Estimated by a model fitted to DFT

Q: What does ML-estimated DFT-HSE06 give for migration of the fluorine interstitial in ZnS (F-43m) (zinc-blende, +1 charge state)?
A: The migration barrier is 1.75 eV.

Q: What does estimated DFT-HSE06 give for Zn on Si's site next to interstitial Cl in ZrSiO4 (I41/amd) (remark: shallow levels aren't counted)?
A: The (0/-1) defect level above the top of the valence band is 1.56 eV.

Q: What does ML-estimated DFT-HSE06 give for an interstitial lithium atom adjacent to silicon-site arsenic in α-quartz SiO2 (P3221)?
A: The binding energy E_b for Fermi level at the conduction band minimum (positive if bound) is 0.74 eV.

Task: estimate the ML-predicted DFT-HSE06 result for hafnium-site indium adjacent to zirconium-site carbon in ordered Hf0.5Zr0.5O2 (Pc) (compositionally ordered alloy).
Answer: binding energy E_b for neutral defects (positive if bound) 0.91 eV

Q: What does ML-estimated DFT-HSE06 give for migration of the tungsten interstitial in SiC (F-43m) (3C, +4 charge state)?
A: The migration barrier is 2.65 eV.

Q: What does estimated DFT-HSE06 give for lanthanum-site nickel adjacent to lanthanum-site calcium in rhombohedral perovskite LaAlO3?
A: The binding energy E_b for Ca_La (q = 0) + Ni_La (q = +2) → (Ca_La–Ni_La) (q = +2) (positive if bound) is 0.49 eV.

Q: What does surrogate DFT-HSE06 give for an interstitial nitrogen atom adjacent to hafnium-site calcium in m-HfO2 (remark: shallow levels aren't counted)?
A: The (0/-1) defect level above the top of the valence band is 2.5 eV.

Task: estimate the surrogate DFT-r2SCAN result for Be migration by the interstitial mechanism in Sc2O3 (Ia-3) (bixbyite, charge +2).
Answer: migration barrier 1.87 eV